Formula & Space group & Method & m*_DOS (electrons) [m_0] \\
\hline
Sc3As5O12 & I-43m & ML-r²SCAN & 6 \\
tetragonal CaCrH8N3 & I4/mmm & ML-r2SCAN+rVV10 & 2.0 \\
orthorhombic Ca5Al2As6 & Pbam & ML-r2SCAN+rVV10 & 0.8 \\
H2SO4 & P212121 & ML-r2SCAN+rVV10 & 0.6 \\
rhombohedral Fe3Sc7O13Cl & R3c & ML-r2SCAN+U & 4 \\
monoclinic RbBaO2As3 & P21/c & ML-r²SCAN & 2.1 \\
orthorhombic Ga3NbO7 & Pnma & ML-r²SCAN & 2.2 \\
orthorhombic Na4AuCl3 & Cmmm & ML-r2SCAN+rVV10 & 1.3 \\
orthorhombic Sm3GaO6 & Cmc21 & ML-r²SCAN & 0.5 \\
RbCuO & I4/mmm & ML-r²SCAN & 0.7 \\
rhombohedral YRhW3O12 & R-3 & ML-r²SCAN & 6 \\
monoclinic NaCu2PO4 & C2/c & ML-r²SCAN & 0.8 \\